ML estimates for real and hypothetical materials

Task: estimate the ML-DFT (r2SCAN) result for melt-quenched amorphous Si0.93Al0.07O1.503N0.308 (remark: a learned potential made the glass).
Answer: static dielectric constant 4.67

Task: estimate the ML-DFT (r2SCAN) result for melt-quenched amorphous Ge4As13Se83 (remark: a learned potential made the glass).
Answer: static dielectric constant 9.0

Q: What does ML-DFT (r2SCAN) give for melt-quenched amorphous Si0.68Zr0.32O0.633N0.911 (remark: a learned potential made the glass)?
A: The static dielectric constant is 12.6.

Task: estimate the ML-DFT (r2SCAN) result for melt-quenched amorphous Ge48As15Sb11Te26 (remark: a learned potential made the glass).
Answer: static dielectric constant 28.8